{"compound": "interface between Ir(111) and CaTiO3(100)", "method": "ML-r2SCAN+rVV10 with HSE06 band edges", "Schottky barrier Φn [eV]": 0.51}
{"compound": "interface between Bi(0001) and Y2O3(110)", "method": "ML-r2SCAN+rVV10 with HSE06 band edges", "Schottky barrier Φn [eV]": 3.09}
{"compound": "Be(0001) on SrSnO3(001) (orthorhombic perovskite structure)", "method": "ML-r2SCAN+rVV10 with HSE06 band edges", "Schottky barrier Φn [eV]": -0.12}
{"compound": "AgMg(110) on ScN(001) (rock salt structure)", "method": "ML-r2SCAN+rVV10 with HSE06 band edges", "Schottky barrier Φn [eV]": -0.26}
{"compound": "interface between Sn(100) and ThO2(111)", "method": "ML-r2SCAN+rVV10 with HSE06 band edges", "Schottky barrier Φn [eV]": 2.48}
{"compound": "interface between In(101) and TiO2-terminated BaTiO3(001)", "method": "ML-r2SCAN+rVV10 with HSE06 band edges", "Schottky barrier Φn [eV]": -0.09}
{"compound": "interface between Mg(0001) and BaF2(111)", "method": "ML-r2SCAN+rVV10 with HSE06 band edges", "Schottky barrier Φn [eV]": 2.07}
{"compound": "interface between CuZn(110) and KCl(110)", "method": "ML-r2SCAN+rVV10 with HSE06 band edges", "Schottky barrier Φn [eV]": 2.99}
{"compound": "interface between Li(110) and baddeleyite-structured ZrO2(001)", "method": "ML-r2SCAN+rVV10 with HSE06 band edges", "Schottky barrier Φn [eV]": 0.58}
{"compound": "Cd(0001) on SrMoO4(001) (scheelite structure)", "method": "ML-r2SCAN+rVV10 with HSE06 band edges", "Schottky barrier Φn [eV]": 0.78}
{"compound": "interface between Os(0001) and LaAlO3(10−10)", "method": "ML-r2SCAN+rVV10 with HSE06 band edges", "Schottky barrier Φn [eV]": 2.25}
{"compound": "interface between Ru(0001) and Y2Si2O7(110)", "method": "ML-r2SCAN+rVV10 with HSE06 band edges", "Schottky barrier Φn [eV]": 2.51}
{"compound": "interface between W(110) and LaGaO3(010)", "method": "ML-r2SCAN+rVV10 with HSE06 band edges", "Schottky barrier Φn [eV]": 2.07}
{"compound": "interface between Ru(0001) and CaTiO3(100)", "method": "ML-r2SCAN+rVV10 with HSE06 band edges", "Schottky barrier Φn [eV]": 0.27}
{"compound": "interface between Bi(0001) and Al2SiO5(101)", "method": "ML-r2SCAN+rVV10 with HSE06 band edges", "Schottky barrier Φn [eV]": 2.72}
{"compound": "Bi(0001) on MgF2(101) (rutile structure)", "method": "ML-r2SCAN+rVV10 with HSE06 band edges", "Schottky barrier Φn [eV]": 3.06}